orthorhombic GaLa₂Si (Amm2) was studied in ML-r²SCAN+rVV10, where its modulus of elasticity in shear equals 39.6 GPa.

PdPt2Rh5 (P41212) was studied in ML-r2SCAN, where its modulus of elasticity in shear equals 113 GPa.